Rough figures, taken from calculations and perturbed at random.

The approximate HSE06 data give the transition level above valence band (+1/0) for the vacancy–Ga complex (V_Al–Ga_Al) in θ-aluminum oxide as 0.02 eV.
For the unrelaxed work of separation of crystalline PdZn on amorphous HfSiO4 (remark: a learned potential made the glass), approximate r2SCAN yields about 0.4 J/m².
Approximate HSE06 + spin-orbit coupling puts the electron barrier from the first layer into the second for the InAs–In₀.₅Ga₀.₅As₀.₅₆₂₅Sb₀.₄₃₇₅ heterointerface (substrate: InAs(110)) at about 0.20 eV.
Our approximate r2SCAN estimate of the solute-vacancy binding energy (positive if they attract) for Mg migration by the vacancy mechanism in Ni (Fm-3m, fcc, on Ni's site, paired with a vacancy of Ni) is about 0.15 eV.
The approximate r2SCAN activation energy of diffusion for the Pd–vacancy pair moving on the Cu sublattice in copper (Fm3̄m, No. 225, fcc) is about 2.59 eV.
Within approximate r2SCAN+rVV10 with HSE06 band edges, the hole barrier from the lower sheet into the upper for monolayer PtTe₂ stacked on monolayer ZnPS₃ (remark: this method failed a lab check: barrier for holes) comes to about -2.54 eV.
What does approximate r2SCAN give for the binding energy (positive if they attract) (Ca_Hf(0) + La_Hf(-1) → Ca_Hf–La_Hf(-1)) of the La–Ca complex (La_Hf–Ca_Hf) in monoclinic hafnia (remark: the host may rearrange around Ca_Hf–La_Hf(-1); the host may rearrange around Ca_Hf(0))? about 0.7 eV.
Checked the approximate HSE06 transition level above valence band (+2/-1) for C on O's site next to Nb on Hf's site in monoclinic HfO2 (P21/c) and got 2.2 eV.
For Ge at the Al position (Ge_Al) in wurtzite aluminum nitride (P6₃mc, No. 186), we find the approximate r2SCAN metastable transition level above valence band (0/-1) to be about 3.8 eV.
Property: shift of the electron barrier; system: wide sample 4 of the a-Ti₀.₅₀(Si,Ge)0.50-on-Si₀.₅Ge₀.₅ contact with In incorporated on Ge site 4 in plane 1 (coordination: 3 Ti, 3 Si); approximate HSE06 (VASP, unrelaxed, spin orbit: False) value: 0.11 eV.
For interstitial Pd diffusion in tungsten diselenide (P6₃/mmc, No. 194, bulk 2H, charge state 0), the approximate HSE06 migration barrier (within the (0 0 1) plane) is 0.5 eV.
For the vacancy–O complex (V_P–O_P) in cubic gallium phosphide (remark: the host may rearrange around O_P–v_P(0); O_P–v_P can rearrange into a lower defect; v_P can rearrange into a lower defect), approximate HSE06 gives the binding energy (positive if they attract) (between neutral defects) as 1.3 eV.
With the approximate r2SCAN (Ansatz, unrelaxed) functional, the segregation energy from the bulk for the Al-on-Si defect in atomic layer 3 (site 1, next to 4 Si atoms) of the Si/amorphous Ti₀.₅₀Si₀.₅₀ junction, sample 11 works out to -0.79 eV.
